# Predictions of a model fitted to DFT for materials that may not exist (not first-principles results)

Calculations on Zn0.5625Cd0.4375Se/Hg0.3125Cd0.5625Mg0.125S on Zn0.625Cd0.375Se(001) with ML-HSE06 with spin–orbit coupling (remark: this method failed a lab check) yield a band offset VBM(Zn0.5625Cd0.4375Se) − VBM(Hg0.3125Cd0.5625Mg0.125S) of 0.43 eV.